In place of calculations or measurements, all entries below give a machine-learned model's estimate of what the named method would yield. Some random noise has been added.

In ML-r2SCAN, the dopant segregation energy (positive if the dopant prefers the semiconductor interior to every interface site) associated with the Os (hcp)/Ge(001) interface with substitutional Al (remark: an idealized interface) is about -0.89 eV.
The ML-r2SCAN prediction for the segregation energy (minimum dopant energy over interface sites minus its energy within the semiconductor) of Al on the Ge sublattice at the interface between Tl (hcp) and Ge(110) (remark: an idealized interface) is about -0.3 eV.
The table lists the ML-HSE06 pair binding energy (neutral charge states, negative if unbound) for a defect pair in SiGe, ordered as zinc blende (the real alloy is random) with the Zn_Si substitutional defect next to Mn at a site normally held by Ge as 0.4 eV.
With ML-r2SCAN+rVV10, the relaxed separation work for the Pd(001)/Al2O3(11-20) (corundum structure) stack with Mg at an areal density of 12.6 nm^-2 between the layers (remark: this method failed a lab check: a work of adhesion's change between two substrates) is 1.91 J/m².
Q: What is the ML-HSE06 neutral-state binding energy for the nearest-neighbour pair of the Cr interstitial and Li at an interstitial site in quartz-type GeO2? A: about 0.07 eV.
The defect-pair binding energy (all species neutral, positive for attraction) obtained with ML-HSE06 for the first-neighbour pair formed by Cr on the Ge sublattice and interstitial Fe in quartz-type GeO2 is 4.0 eV.
The association energy (energy released on pairing, with all species neutral) for a substitutional Nb atom and Y occupying one Si site side by side in silicon, according to ML-HSE06, is 3.81 eV.
For a single Li interstitial where GdSi2 meets Ge(111) (remark: an idealized interface), the ML-r2SCAN interface segregation energy is -0.5 eV.
If you need the relaxed work of separation (cost per unit area of detaching the film, with the impurity on the more favourable face) for an interface holding C at an areal density of 10.6 nm^-2 between Cu(111) and fluorite-type SrF2(110) (remark: not checked against measurements), ML-r2SCAN gives 0.09 J/m2.
With ML-HSE06, the pairing energy (isolated neutral defects minus neutral pair, positive if bound) for a pair of adjacent defects in GaAs (F-43m) comprising one Co atom in place of a host Ga atom and a single Zn interstitial is 0.9 eV.
Within the ML-r2SCAN approximation, the segregation energy (negative when the best interface site is more stable than a site inside the semiconductor) for Zr at an interstitial site at the plane of contact between Bi and Si(111) (remark: an idealized interface) takes the value -1.3 eV.
System: Sb at a site normally held by Si at the Si(001) face beneath a layer of TaC (remark: an idealized interface); functional: ML-r2SCAN; interfacial dopant segregation energy: about -0.3 eV.
For the work of separation after relaxation for a film of In(101) on α-cristobalite-type SiO2(101) with F at an areal density of 12.2 nm^-2 at the interface (remark: not checked against measurements), the ML-r2SCAN value is 0.06 J/m².
Entry for an interface between HfGe (FeB type) and Si(001) containing one S atom in place of a host Si atom (remark: an idealized interface): ML-r2SCAN segregation energy per atom (most stable interface position minus a position inside the semiconductor) = -2.19 eV.
